an ML model of the study of a defect (r2SCAN+rVV10, against HSE06's band edges, with one trapped carrier's self-interaction removed) predicts that In replacing Cd in monoclinic Mg$_{2}$CdSe$_{3}$ (space group #9) (remark: further charges may be stable) has a ΔE$_{f}$ of the defect at midgap under optimal growth conditions for its formation of -0.22 eV.